Surrogate-model predictions for known or invented materials

## GaCrCo2 Heusler alloy
ML-r2SCAN meta-GGA results
formation energy from the elements: -0.09 eV atom⁻¹

## WAl6Pr17O36 (#1)
ML-r2SCAN meta-GGA results
formation energy from the elements: -3.45 eV atom⁻¹

## ZrTi2N (C2/m)
ML-r2SCAN meta-GGA results
formation energy from the elements: -1.05 eV atom⁻¹

## Sc2NaCsTe2S2 (#12)
ML-r2SCAN+rVV10 results
formation energy from the elements: -1.71 eV atom⁻¹

## RbCaP3Rh2S9O3 (P-6c2)
ML-r2SCAN meta-GGA results
formation energy from the elements: -1.14 eV atom⁻¹

## CuSb3Se6 (#193)
ML-r2SCAN meta-GGA results
formation energy from the elements: -0.16 eV atom⁻¹

## Hf2TiIrMg2Ru3 (Amm2)
ML-r2SCAN meta-GGA results
formation energy from the elements: -0.57 eV atom⁻¹

## KZnLa2O6 (#148)
ML-r2SCAN meta-GGA results
formation energy from the elements: -2.35 eV atom⁻¹

## LiTlI4 (I-4)
ML-r2SCAN+rVV10 results
formation energy from the elements: -0.66 eV atom⁻¹

## GaNi2S3 (#164)
ML-r2SCAN+rVV10 results
formation energy from the elements: -0.48 eV atom⁻¹

## Na6VBr8 (Fm-3m)
ML-r2SCAN+U results
formation energy from the elements: -1.69 eV atom⁻¹

## HfAl4C4 (P3m1)
ML-r2SCAN meta-GGA results
formation energy from the elements: -0.35 eV atom⁻¹

## InBi2O4F (#119)
ML-r2SCAN meta-GGA results
formation energy from the elements: -1.63 eV atom⁻¹

## CdHg2MgTe4 (#121)
ML-r2SCAN meta-GGA results
formation energy from the elements: -0.50 eV atom⁻¹

## Y5B2P (#140)
ML-r2SCAN meta-GGA results
formation energy from the elements: -0.59 eV atom⁻¹

## Be3In2Ag6Pb9O16 (P42/nnm)
ML-r2SCAN meta-GGA results
formation energy from the elements: -1.26 eV atom⁻¹